Task: estimate the ML-HSE06 result for C9H6N12S4Mg4 in R3m.
Answer: electronic contribution to the dielectric constant 2.86

Task: estimate the ML-r²SCAN result for Sr0.51Nb0.4Ti0.09O1.69 glass (remark: a learned potential made the glass).
Answer: dielectric constant κ (static) 15.4

Task: estimate the ML-r2SCAN+rVV10 result for (NH4)2H2P2O6 in Pccn, #56 (remark: without LO-TO splitting).
Answer: top zone-centre optical mode 3539 cm⁻¹

Q: What does ML-r2SCAN+rVV10 with HSE06 band edges give for a cubic CdS (100)/cubic PtAs2 (100) junction?
A: The hole barrier from CdS into PtAs2 is -1.28 eV.

Q: What does ML-r²SCAN give for the (102) face of FrRb2Au3 in P4/mmm, #123 (from the bulk band edges)?
A: The ionization potential (IP) is 2.87 eV.

Task: estimate the ML-r2SCAN+D3 result for Si0.06As0.2Te0.13S0.61 glass (remark: a learned potential made the glass).
Answer: predicted band gap excluding tail states 1.77 eV

Q: What does ML-r²SCAN give for crystalline TaV/a-ZrO2 (remark: a learned potential made the glass)?
A: The unrelaxed Wad is 3.98 J/m².

Task: estimate the ML-HSE06 result for NiNb2F12 in P-1, #2.
Answer: electronic contribution to the dielectric constant 2.34

Q: What does ML-r²SCAN give for Hf5RhGe2 in P-4m2, #115?
A: The modulus of rigidity is 54 GPa.

Task: estimate the ML-r2SCAN with hybrid band edges result for an a-Ga0.8Hf0.2O1.6/single-layer WS2 stack (remark: a learned potential made the glass; this method failed a lab check).
Answer: electron injection barrier 0.24 eV

Q: What does ML-r2SCAN+rVV10 give for the (11-2) face of Y6SiP2Se3 in C2/m, #12?
A: The work function Φ is 3.02 eV.

Task: estimate the ML-r2SCAN+rVV10 result for Td-WTe2/single-layer SnS.
Answer: work per unit area to rigidly separate the interface 0.32 J/m²

Q: What does ML-HSE06 give for Si on Rb's site in Rb2SiP2 in Ibam (remark: further charges may be stable)?
A: The trap level Et − Ev (1+/0) is 1.01 eV.

Task: estimate the ML-r2SCAN with hybrid band edges result for amorphous Zn0.9B0.1O1.05 on 4H-SiC (remark: a learned potential made the glass; this method failed a lab check).
Answer: electron injection barrier -1.57 eV

Q: What does ML-r²SCAN give for the (100) face of FeSO3 in P-1, #2?
A: The ionization potential (IP) is 5.23 eV.

Task: estimate the ML-r2SCAN+U result for the (0001) face of Tl2NiWO6 in R3, #146.
Answer: E_surf 0.28 J/m²

Q: What does ML-r²SCAN give for Cs4MnZnTcF13 in P-3m1, #164?
A: The effective mass of holes is 48 m_e.

Q: What does ML-r2SCAN+rVV10 give for ZrC (100)/single-layer MoSe2?
A: The work per unit area to rigidly separate the interface is 0.56 J/m².

Task: estimate the ML-HSE06 result for the (101) face of SrBiO2Cl in I4mm, #107 (from the bulk band edges).
Answer: ionization potential (IP) 5.77 eV

Q: What does ML-r2SCAN+rVV10 with HSE06 band edges give for gadolinium replacing sodium in Na2Se in Fm-3m, #225 (under the most favorable growth conditions for the defect) (remark: further charges may be stable)?
A: The defect formation energy E^f for a mid-gap Fermi level is -0.53 eV.

Q: What does ML-r²SCAN give for Al0.67Hf0.19Si0.14O1.665 glass (remark: a learned potential made the glass)?
A: The dielectric constant κ (static) is 9.6.

Task: estimate the ML-r²SCAN result for the (011) surface of NpNb3B4O16 in C222.
Answer: ionization potential (IP) 6.94 eV

Q: What does ML-r2SCAN+rVV10 give for double-layer TaCoTe2 (remark: this method failed a lab check)?
A: The interlayer separation energy is 0.372 J/m².

Q: What does ML-r2SCAN with HSE06 band edges give for O-terminated diamond (100) with a VSi2 overlayer (remark: this method failed a lab check)?
A: The Ec − EF at the interface is 3.08 eV.